Surrogate-model predictions

| Compound | Functional | Work of interfacial separation [J/m^2] |
|---|---|---|
| CoSn2(101) deposited on Pt(100) | estimated r2SCAN+rVV10 | 3.4 |